Estimated by a model fitted to DFT

When Pm-3m Cu3Au(100) on P6/mmm BaAg5(11-21) is calculated with surrogate r2SCAN+rVV10, the ideal work of separation is 2.3 J/m^2.

We ran surrogate r2SCAN+rVV10 on CuCl(110) [F-43m] on Cs2S3(010) [Cmc21] and found that its ideal work of separation is 0.3 J/m^2.

When SiSe2(010) [Ibam] on Ba2In2O5(100) [Ima2] is calculated with surrogate r2SCAN+rVV10, the ideal work of separation is 1.5 J/m^2.

When YH2(111) [Fm-3m] on SrPd2(111) [Fd-3m] is calculated with surrogate r2SCAN+rVV10, the ideal work of separation is 1.5 J/m^2.

We ran surrogate r2SCAN+rVV10 on Au(001) on BeO(11−20) (remark: this method failed a lab check: a work of adhesion's change between two substrates) and found that its ideal work of separation is 0.6 J/m^2.

We ran surrogate r2SCAN+rVV10 on Ru(0001) [P63/mmc] on Mg(0001) [P63/mmc] and found that its ideal work of separation is 3 J/m^2.

When W(110) [Im-3m] on Sr2ZnN2(001) [I4/mmm] is calculated with surrogate r2SCAN+rVV10 (remark: this method failed a lab check: work of separation), the ideal work of separation is 1.1 J/m^2.

When P63/mmc Lu(0001) on Pmn21 Cu2ZnSiS4(010) is calculated with surrogate r2SCAN+rVV10 (remark: this method failed a lab check: work of separation), the ideal work of separation is 1.9 J/m^2.

We ran surrogate r2SCAN+rVV10 on CuSbS2(001) [Pnma] on LiBr(100) [Fm-3m] and found that its ideal work of separation is 0.3 J/m^2.

When Pm-3m TiRe(111) on Fm-3m Li2Te(111) is calculated with surrogate r2SCAN+rVV10 (remark: this method failed a lab check: work of separation), the ideal work of separation is 1.7 J/m^2.

When Co(110) [Fm-3m] on RuIn3(101) [P42/mnm] is calculated with surrogate r2SCAN+rVV10 (remark: this method failed a lab check: work of separation), the ideal work of separation is 2.7 J/m^2.

When TaMoN(001) [P4/nmm] on HfIr3(111) [Pm-3m] is calculated with surrogate r2SCAN+rVV10, the ideal work of separation is 2.9 J/m^2.

When V(110) [Im-3m] on CaTiO3(010) [Pnma] is calculated with surrogate r2SCAN+rVV10 (remark: this method failed a lab check: work of separation), the ideal work of separation is 3 J/m^2.

When KCuO2(010) [Cmcm] on Si3Ge(210) [P-4m2] [diamond structure (310)] is calculated with surrogate r2SCAN+rVV10, the ideal work of separation is 1.6 J/m^2.

When Pb(100) [Fm-3m] on GaAs(100) [F-43m] is calculated with surrogate r2SCAN+rVV10 (remark: this method failed a lab check: work of separation), the ideal work of separation is 0.9 J/m^2.

We ran surrogate r2SCAN+rVV10 on Ti5Te4(110) [I4/m] on MgSc2S4(110) [Fd-3m] (remark: this method failed a lab check: work of separation) and found that its ideal work of separation is 0.5 J/m^2.

We ran surrogate r2SCAN+rVV10 on CaIn2P2(10-10) [P63/mmc] on InS(010) [Pnnm] and found that its ideal work of separation is 0.6 J/m^2.

We ran surrogate r2SCAN+rVV10 on TiAl(101) on BaO-ended BaSnO3(001) (cubic perovskite structure) (remark: this method failed a lab check: a work of adhesion's change between two substrates) and found that its ideal work of separation is 1.2 J/m^2.

When I4/mmm In(101) on Pnma MoGe2(001) is calculated with surrogate r2SCAN+rVV10, the ideal work of separation is 2.2 J/m^2.

When TaN(11-20) [P-62m] on Fe(100) [Im-3m] is calculated with surrogate r2SCAN+rVV10, the ideal work of separation is 3.9 J/m^2.

When P6/mmm ScB2(11-20) on Fm-3m Li2Se(111) is calculated with surrogate r2SCAN+rVV10 (remark: this method failed a lab check: work of separation), the ideal work of separation is 1 J/m^2.

When Ta5B6(010) [Cmmm] on MnAl(001) [P4/mmm] is calculated with surrogate r2SCAN+rVV10, the ideal work of separation is 5.4 J/m^2.

When I41md TaAs(103) on Pm-3m YMg(110) is calculated with surrogate r2SCAN+rVV10, the ideal work of separation is 2.4 J/m^2.

We ran surrogate r2SCAN+rVV10 on NbGa3(001) [I4/mmm] on ZnO(11-20) [P63mc] (remark: this method failed a lab check: work of separation) and found that its ideal work of separation is 1.9 J/m^2.

We ran surrogate r2SCAN+rVV10 on ZrGe2(010) [Cmcm] on Li2Te(110) [Fm-3m] (remark: this method failed a lab check: work of separation) and found that its ideal work of separation is 0.7 J/m^2.

When Sr(001) on O-ended PtCoO2(01−11) (delafossite structure) is calculated with surrogate r2SCAN+rVV10 (remark: this method has passed no lab check, and failed one on pairs that react), the ideal work of separation is 2.8 J/m^2.

We ran surrogate r2SCAN+rVV10 on BaMg2P2(0001) [P-3m1] on GeO2(10-10) [P3121] and found that its ideal work of separation is 2.5 J/m^2.

When F-43m InP(111)A on R-3m Sb2Te3(0001) is calculated with surrogate r2SCAN+rVV10, the ideal work of separation is 0.5 J/m^2.

When NbB2(10-11) [P6/mmm] on ThSe2(101) [Pnma] is calculated with surrogate r2SCAN+rVV10 (remark: this method failed a lab check: work of separation), the ideal work of separation is 0.9 J/m^2.

When P63/mmc NbSe2(0001) on P63/mmc AgAlO2(10-10) is calculated with surrogate r2SCAN+rVV10 (remark: this method failed a lab check: work of separation), the ideal work of separation is 0.4 J/m^2.

We ran surrogate r2SCAN+rVV10 on Cu2SnTe3(121) [Imm2] on Ir(111) [Fm-3m] and found that its ideal work of separation is 2.4 J/m^2.

We ran surrogate r2SCAN+rVV10 on Im-3m Ir3Ge7(110) on Fm-3m NaH(100) (remark: this method failed a lab check: work of separation) and found that its ideal work of separation is 0.9 J/m^2.